crystal	functional	remark	W_sep [J m-2]
hexagonal YGa2(10-11)/cubic KMgF3(100)	ML-r²SCAN+rVV10	this method failed a lab check	0.60
Pm-3n Nb3Ge(100) on P63/mmc Nb2GaC(0001)	ML-r²SCAN+rVV10	this method failed a lab check	4.53
tetragonal ZrS(001)/anti-K2NiF4-type Ca4Bi2O(001)	ML-r²SCAN+rVV10	this method failed a lab check	0.59
trigonal Te(10-10)/hexagonal WS2(0001)	ML-r²SCAN+rVV10	this method failed a lab check	0.25
Im-3m Na(110) on Ia-3 Gd2O3(110)	ML-r²SCAN+rVV10	this method failed a lab check	0.71
tetragonal Sr2TiO4(110)/monoclinic Al2O3(100)	ML-r²SCAN+rVV10	this method failed a lab check	0.92
Fm-3m BaF2(111) on P-4m2 HgCdTe2(100) [zincblende (110)]	ML-r²SCAN+rVV10	this method failed a lab check	0.31
tetragonal AgYTe2(100)/matlockite-type NdOCl(001)	ML-r²SCAN+rVV10	this method failed a lab check	0.20
cubic Ir(100)/tetragonal ZnF2(101)	ML-r²SCAN+rVV10	this method failed a lab check	1.12
AlB2-type ThNi2(10-11)/cubic ScPt3(111), fit 4	ML-r²SCAN+rVV10	this method failed a lab check	3.70
Im-3m Li(110) on Fm-3m Pd(111)	ML-r²SCAN+rVV10	this method failed a lab check	3.02
I-42m Ag2ZnSnS4(001) on I4/mmm Sr2ZnN2(001)	ML-r²SCAN+rVV10	this method failed a lab check	1.10
trigonal HfSe2(0001)/orthorhombic La2TiO5(100)	ML-r²SCAN+rVV10	this method failed a lab check	0.41
NaCl-type NaI(100)/trigonal SrSb2O6(10-11)	ML-r²SCAN+rVV10	this method failed a lab check	0.53
rhombohedral TlBiTe2(0001)/α-CaF2(111)	ML-r²SCAN+rVV10	this method failed a lab check	0.20
hexagonal Zr(0001)/orthorhombic Ag3Sn(100)	ML-r²SCAN+rVV10	this method failed a lab check	2.93